Surrogate-model predictions

We ran surrogate r2SCAN+rVV10 on Im-3m Fe(110) on P4/mmm TiAlN2(001) [rock salt (100)] and found that its W_sep is 3 J m-2.

When the interface between Cu(001) and YPO4(100) is calculated with surrogate r2SCAN+rVV10 (remark: this method failed a lab check: a work of adhesion's change between two substrates), the W_sep is 0.8 J m-2.

When trigonal NiTe2(0001)/hexagonal Tc(10-10) is calculated with surrogate r2SCAN+rVV10, the W_sep is 2.4 J m-2.

We ran surrogate r2SCAN+rVV10 on tetragonal Ti4O5(001)/tetragonal Sr4As2O(001) (remark: this method failed a lab check: work of separation) and found that its W_sep is 1.4 J m-2.

When olivine-type BeAl2O4(101)/orthorhombic Ge2ON2(110) is calculated with surrogate r2SCAN+rVV10, the W_sep is 2.4 J m-2.

When SiO2(100) [P4_12_12]/monoclinic Gd3BiO3(20-1) is calculated with surrogate r2SCAN+rVV10, the W_sep is 2.5 J m-2.

When B2 HoHg(110)/hexagonal Tb(0001) is calculated with surrogate r2SCAN+rVV10, the W_sep is 2.2 J m-2.

We ran surrogate r2SCAN+rVV10 on face-centered cubic Au(111)/cubic ScAs(100) and found that its W_sep is 1.5 J m-2.